Estimates for ideal, clean interfaces

At the ML-estimated r2SCAN+rVV10 level, cubic MgAg (111) with a hexagonal Ti (0001) overlayer shows a work of interfacial separation of 2.8 J/m^2.

According to ML-estimated r2SCAN+rVV10, I4/mmm Pt2Si(101) on I4/mmm Hf3Te2(001) has a work of interfacial separation of 0.9 J/m^2.

At the ML-estimated r2SCAN+rVV10 level, cubic NdS (100) with a cubic TiN (100) overlayer shows a work of interfacial separation of 1.1 J/m^2.

According to ML-estimated r2SCAN+rVV10, cubic KI (110) with a cubic Ti3AlN (100) overlayer (remark: this method failed a lab check: work of separation) has a work of interfacial separation of 0.4 J/m^2.

At the ML-estimated r2SCAN+rVV10 level, orthorhombic Na2PtO2 (010) with a tetragonal TaRu (101) overlayer (remark: this method failed a lab check: work of separation) shows a work of interfacial separation of 3.4 J/m^2.

At the ML-estimated r2SCAN+rVV10 level, hexagonal C (0001) with a cubic Ti3AlN (100) overlayer shows a work of interfacial separation of 0.9 J/m^2.

According to ML-estimated r2SCAN+rVV10, orthorhombic RuSb2 (010) with a cubic ScNiBi (110) overlayer has a work of interfacial separation of 1.8 J/m^2.

According to ML-estimated r2SCAN+rVV10, orthorhombic La4O4Se3 (110) with a trigonal HfS2 (0001) overlayer has a work of interfacial separation of 0.5 J/m^2.

At the ML-estimated r2SCAN+rVV10 level, tetragonal IrO2 (100) with a tetragonal Mo3B2 (100) overlayer shows a work of interfacial separation of 4.2 J/m^2.

According to ML-estimated r2SCAN+rVV10, orthorhombic SrGd2O4 (001) with a hexagonal YGa2 (0001) overlayer (remark: this method failed a lab check: work of separation) has a work of interfacial separation of 1.9 J/m^2.

At the ML-estimated r2SCAN+rVV10 level, cubic MgPd (100) with a cubic ScAl3 (100) overlayer shows a work of interfacial separation of 3.7 J/m^2.

According to ML-estimated r2SCAN+rVV10, Fd-3m NdPt2(100) on Fm-3m SrO(100) (remark: this method failed a lab check: work of separation) has a work of interfacial separation of 1.3 J/m^2.

At the ML-estimated r2SCAN+rVV10 level, P6/mmm YSi2(11-20) on P6/mmm VB2(10-11) shows a work of interfacial separation of 2.1 J/m^2.

At the ML-estimated r2SCAN+rVV10 level, orthorhombic BeO2H2 (001) with a rhombohedral PtCoO2 (11-20) overlayer (remark: this method failed a lab check: work of separation) shows a work of interfacial separation of 0.7 J/m^2.

At the ML-estimated r2SCAN+rVV10 level, tetragonal ZrS (001) with a cubic VTc (111) overlayer shows a work of interfacial separation of 2.8 J/m^2.

At the ML-estimated r2SCAN+rVV10 level, rhombohedral NaInSe2 (10-14) with a cubic Co2MnGe (100) overlayer (remark: this method failed a lab check: work of separation) shows a work of interfacial separation of 1.9 J/m^2.

According to ML-estimated r2SCAN+rVV10, orthorhombic LaYO3 (100) with a cubic Na (110) overlayer (remark: this method failed a lab check: work of separation) has a work of interfacial separation of 0.7 J/m^2.

At the ML-estimated r2SCAN+rVV10 level, hexagonal LiO (10-10) with a hexagonal ZnO (10-10) overlayer shows a work of interfacial separation of 0.9 J/m^2.

According to ML-estimated r2SCAN+rVV10, orthorhombic MoO3 (100) with a cubic Cu3TaSe4 (110) overlayer has a work of interfacial separation of 0.4 J/m^2.

At the ML-estimated r2SCAN+rVV10 level, hexagonal CdSe (11-20) with a rhombohedral Y2C (10-14) overlayer (remark: this method failed a lab check: work of separation) shows a work of interfacial separation of 1.7 J/m^2.

According to ML-estimated r2SCAN+rVV10, Pm-3m LaCd(100) on P6/mmm SrPd5(10-10) has a work of interfacial separation of 4.3 J/m^2.

At the ML-estimated r2SCAN+rVV10 level, cubic LuRh2 (110) with a cubic HoMg (110) overlayer shows a work of interfacial separation of 3.5 J/m^2.

At the ML-estimated r2SCAN+rVV10 level, K(110) on KBr(110) (rock salt structure) (remark: this method failed a lab check: a work of adhesion's change between two substrates) shows a work of separation (WoS) of 0.3 J/m^2.

According to ML-estimated r2SCAN+rVV10, Mo(110) on V-ended VB2(0001) (aluminium diboride structure) (remark: this method has passed no lab check, and failed one on pairs that react) has a work of separation (WoS) of 6.1 J/m^2.

At the ML-estimated r2SCAN+rVV10 level, trigonal Sc2C (0001) with a hexagonal ThIr5 (0001) overlayer shows a work of interfacial separation of 4.6 J/m^2.

At the ML-estimated r2SCAN+rVV10 level, cubic RbI (110) with a cubic VN (100) overlayer (remark: this method failed a lab check: work of separation) shows a work of interfacial separation of 0.3 J/m^2.

At the ML-estimated r2SCAN+rVV10 level, Fm-3m Ag(110) on P4mm PbTiO3(210) (remark: this method failed a lab check: work of separation) shows a work of interfacial separation of 1 J/m^2.

According to ML-estimated r2SCAN+rVV10, tetragonal MnPt (110) with an orthorhombic Cu3Sn (100) overlayer has a work of interfacial separation of 2.9 J/m^2.

At the ML-estimated r2SCAN+rVV10 level, P-62m Pt2Ge(10-10) on Pnma Co2Si(100) shows a work of interfacial separation of 4.4 J/m^2.

At the ML-estimated r2SCAN+rVV10 level, Pbcn V2C(010) on Pm-3m MgAu(110) shows a work of interfacial separation of 2.7 J/m^2.

At the ML-estimated r2SCAN+rVV10 level, tetragonal AgInS2 (101) with a cubic ThRh3 (110) overlayer (remark: this method failed a lab check: work of separation) shows a work of interfacial separation of 2.6 J/m^2.

According to ML-estimated r2SCAN+rVV10, tetragonal YB4 (001) with a cubic Mo (110) overlayer has a work of interfacial separation of 3.6 J/m^2.